Properties predicted by machine learning for possibly hypothetical materials

Calculations on Ru and Te on each other's sites in Te4IrRuPt (P213) (charge: 0) with ML-r²SCAN+rVV10 yield a formation energy of a close antisite pair of 3.59 eV.

Calculations on Na4(SeO4)Te (P213, No. 198) with ML-DFT (r2SCAN) yield an ε_∞ (r2SCAN) of 3.08.

With ML-DFT (r2SCAN), we obtain for Mg3(GdO3)(OH)3 (P63/m, No. 176) a predicted band gap of 4.21 eV.

Calculations on C12H17NO4S (P21, No. 4) with ML-r²SCAN+rVV10 yield a G of 5.6 GPa.

Calculations on Ce on Se's site in Ca2Ce2Se5 (P-3m1) (in the growth that favours it most) with ML-r²SCAN+rVV10 with HSE06 band edges (remark: further charges may be stable) yield a defect formation energy E^f for a mid-gap Fermi level of 2.74 eV.

Calculations on amorphous Y65Si33Al2 oxide with ML-r²SCAN+rVV10 (remark: a learned potential made the glass) yield a Young's modulus (Y) of 103 GPa.

With ML-DFT (r2SCAN), we obtain for Al2SeF4 (P2/m) an average linear thermal expansion coefficient at 300 K of 14.7 ppm/K.

With ML-hybrid DFT (HSE06), we obtain for the (10-11) surface of Rb3Rh2I9 (P63/m) (from the bulk band edges) an ionization potential (IP) of 6.02 eV.

With ML-DFT (r2SCAN), we obtain for Ag2Cr3Ti4Si3O24 (C2, No. 5) a static dielectric constant κ of 15.4.

Calculations on CuPd(110) on LaScO3(001) (orthorhombic perovskite structure) with ML-r²SCAN+rVV10 with HSE06 band edges yield an n-type SBH of 2.93 eV.

Calculations on the O self-interstitial (O(i)) in Sc6TeO12 (R-3, No. 148) with ML-r²SCAN with HSE06 band edges (remark: further charges may be stable) yield a charge-state transition level (+/0) referenced to the VBM of 1.14 eV.

With ML-r²SCAN+rVV10, we obtain for Sm3BeCrS7 (P63, No. 173) an average electron effective mass of 3.1 m_0.

Calculations on Ru(0001) on YAlO3(100) (orthorhombic perovskite structure) with ML-r²SCAN+rVV10 with HSE06 band edges yield an n-type SBH of 3.41 eV.

Calculations on a-SiO2/a-HfO2 (oxide layer: 50% Ca + 50% Th) with ML-DFT (r2SCAN) (remark: a learned potential made the glass; this method failed a lab check; the HfO2 is largely crystalline) yield a gate threshold voltage shift of -0.644 V.

Calculations on Mg and Lu on each other's sites in Lu2Mg2O7 (Fd-3m) (charge: 0) with ML-r²SCAN+U yield a formation energy of a close antisite pair of 0.95 eV.

With ML-r²SCAN+rVV10, we obtain for Ba3ScAs3 (Pnma, No. 62) a hole eff. mass of 1.89 m_0.